Throughout this document, values are a machine-learned model's estimates of what the named functional would produce, not calculations or measurements. Some random noise has been added.

Going by ML-predicted HSE06 hybrid DFT, the pairing energy for neutral pair from neutral constituents (energy cost of separating the pair) for Al on Ga's site next to interstitial Ni in wurtzite GaN (P63mc) should be 1.08 eV.
The ML-predicted HSE06 hybrid DFT value of the pair binding energy for neutral pair from neutral constituents (isolated defects minus complex) for a pair made of a tantalum-on-zinc substitution and a carbon-on-tellurium substitution (Ta_Zn–C_Te) in zinc-blende ZnTe is 3.6 eV.
Estimated binding energy of the complex (positive means attraction) for neutral pair from neutral constituents for a vacancy of O next to B on Ti's site in rutile TiO2 (P42/mnm) (ML-predicted HSE06 hybrid DFT): 3.6 eV.
[ML-predicted HSE06 hybrid DFT] The pairing energy for neutral defects (> 0 is attractive) for Co on B's site next to Sb on N's site in h-BN (P63/mmc) is 3.11 eV.
For a system consisting of P on Si's site next to Ta on Si's site in 3C-SiC (F-43m), the ML-predicted HSE06 hybrid DFT binding energy (positive if they attract) (between neutral defects) is 1.0 eV.
With exchange and correlation described by ML-predicted HSE06 hybrid DFT, the pairing energy (isolated neutral defects minus neutral pair, positive if bound) for the Si-on-W substitution immediately neighbouring a single F atom replacing Se in monolayer WSe$_2$ is 2.3 eV.
The binding energy (neutral pair from neutral constituents, positive if bound) obtained with ML-predicted HSE06 hybrid DFT for a defect pair of a missing gallium atom and a substitutional bromine impurity at the antimony site in zinc-blende GaSb is 2.0 eV.
With ML-predicted HSE06 hybrid DFT, the binding energy (positive if they attract) (between neutral defects) for H_{i}-Br_{N} in alpha-gallium nitride is 0.8 eV.
The ML-predicted HSE06 hybrid DFT data give the pair binding energy (isolated defects minus complex) for neutral defects for Pd(Ti)–Zr(i) in anatase titanium dioxide (I4_1/amd, tetragonal) as 5.6 eV.
Q: What is the ML-predicted HSE06 hybrid DFT binding energy (positive if they attract) (between neutral defects) for the Cl_O–F_i pair in anatase (titanium(IV) oxide)? A: 2.9 eV.
